Estimates for ideal, clean interfaces

TiSi$_{2}$(111) [Fddd] on MoO$_{2}$(10$\bar{1}$) [P2$_{1}$/c]
functional: ML-r²SCAN+rVV10
work of separation (WoS): 1.7 J m⁻²